Formula, Symmetry, Case, Method, Result
YZr3C2O2, "P3m1, no. 156", -, ML-r²SCAN, interband part of Im ε(ω) at a photon energy of 1.25 eV 17
W(110) on Sr-ended SrSnO3(010) (orthorhombic perovskite structure), -, -, ML-r2SCAN+rVV10, interface distance d_int 2.4 Å
La10V4N3, "I4/mmm, no. 139", -, ML-r²SCAN, Poisson ratio (ν) 0.27
La7Ga13, P-3m1, -, ML-r²SCAN, free-carrier plasma energy without interband screening 2.5 eV
LaCl3, "Pnma, no. 62", neutral Cl vacancy, ML-r²SCAN, change in net magnetic moment per vacancy 0.98 μB
La3TiCl6, Cmc21, -, ML-r2SCAN+U, hole mass parallel to the c-axis 4 m0
In3Cu12NiIr2, F-43m, -, ML-r²SCAN, free-carrier plasma energy without interband screening 4.2 eV
NiFe3O5F, P21, -, ML-r2SCAN+U shifted to the HSE06 gap, α_dir(589 nm) 0 per μm